Output of a DFT surrogate for possibly hypothetical materials (not calculations).

We ran ML-r2SCAN+rVV10 on orthorhombic O5Pd2Sr (space group Pbcm, no. 57) and found that its energy of formation is -1.26 eV/atom.

We ran ML-r²SCAN on tetragonal MgPb3Se4 (space group P4/mmm, no. 123) and found that its energy of formation is -0.79 eV/atom.

We ran ML-r2SCAN+rVV10 on triclinic As8La7 (space group P-1, no. 2) and found that its energy of formation is -1.65 eV/atom.

We ran ML-r2SCAN+rVV10 on monoclinic K2MgP2S6 (space group P21/c, no. 14) and found that its energy of formation is -1.05 eV/atom.

When rhombohedral Bi2CdCs4 (space group R-3m, no. 166) is calculated with ML-r2SCAN+rVV10, the energy of formation is -0.51 eV/atom.

When tetragonal GaLi2Se4Sm (space group I-42m, no. 121) is calculated with ML-HSE06, the energy of formation is -1.44 eV/atom.

When monoclinic Ba3Ca4F16Sr (space group Cm, no. 8) is calculated with ML-r²SCAN, the energy of formation is -3.92 eV/atom.

We ran ML-LAK on CuCs3Ge4 (space group I4/mmm) and found that its energy of formation is -0.15 eV/atom.

When monoclinic O5V3 (space group C2/c, no. 15) is calculated with ML-r2SCANh, the energy of formation is -2.72 eV/atom.

When hexagonal Pt2SnTh (space group P63/mmc, no. 194) is calculated with ML-r²SCAN, the energy of formation is -1.09 eV/atom.

When tetragonal CrNi2Zn (space group P4/mmm, no. 123) is calculated with ML-r²SCAN, the energy of formation is -0.09 eV/atom.

We ran ML-r2SCAN+rVV10 on triclinic Al7H15NO10Zn (space group P-1, no. 2) and found that its energy of formation is -1.66 eV/atom.

We ran ML-r²SCAN on CoAl2Zn (space group P-6m2) and found that its energy of formation is -0.22 eV/atom.

We ran ML-r2SCAN+rVV10 on LiTmSi2S6 (space group I4/mcm) and found that its energy of formation is -1.28 eV/atom.

We ran ML-HSE06+D3 on ZrSe2IBr (space group P-1) and found that its energy of formation is -1.14 eV/atom.

We ran ML-PBE0 on Ba8Bi15AsO48 (space group P312) and found that its energy of formation is -1.34 eV/atom.

When orthorhombic CoFe2NbSiZr (space group Pmmn, no. 59) is calculated with ML-revTPSS, the energy of formation is -0.50 eV/atom.

When monoclinic Ca2Mn3ScTa6 (space group P21/c, no. 14) is calculated with ML-r²SCAN, the energy of formation is 0.11 eV/atom.

We ran ML-r2SCAN+rVV10 on triclinic Br7Cl3Gd3InLi (space group P1, no. 1) and found that its energy of formation is -2.00 eV/atom.

We ran ML-PBEsol on orthorhombic BaO6Re2 (space group Pbam, no. 55) and found that its energy of formation is -2.02 eV/atom.

When tetragonal Br2F11Rb (space group I4/mcm, no. 140) is calculated with ML-r²SCAN, the energy of formation is -1.24 eV/atom.

We ran ML-r²SCAN on hexagonal CHf3O2Sc2 (space group P63/mmc, no. 194) and found that its energy of formation is -1.76 eV/atom.

We ran ML-r²SCAN on hexagonal B12Nb5Rh (space group P6/mmm, no. 191) and found that its energy of formation is -0.64 eV/atom.

We ran ML-r2SCAN+rVV10 on KTlRe2O8 (space group P1) and found that its energy of formation is -1.88 eV/atom.

When orthorhombic AlSrZn2 (space group Cmcm, no. 63) is calculated with ML-r²SCAN, the energy of formation is -0.25 eV/atom.

When triclinic O6Ti2Zr (space group P1, no. 1) is calculated with ML-r²SCAN, the energy of formation is -3.44 eV/atom.

When orthorhombic Ba4OZn (space group Cmcm, no. 63) is calculated with ML-r²SCAN, the energy of formation is -0.93 eV/atom.

We ran ML-r2SCAN+rVV10 on Sc3As2 (space group P-3m1) and found that its energy of formation is -1.27 eV/atom.

When monoclinic AsS2 (space group P21, no. 4) is calculated with ML-r2SCAN+rVV10, the energy of formation is -0.10 eV/atom.

We ran ML-r²SCAN on cubic Ni3Pt13 (space group Im-3m, no. 229) and found that its energy of formation is -0.05 eV/atom.

We ran ML-r²SCAN on triclinic Ag5Au4Li (space group P1, no. 1) and found that its energy of formation is -0.14 eV/atom.

We ran ML-r2SCAN+U on orthorhombic AlO10SbTi3 (space group Amm2, no. 38) and found that its energy of formation is -2.93 eV/atom.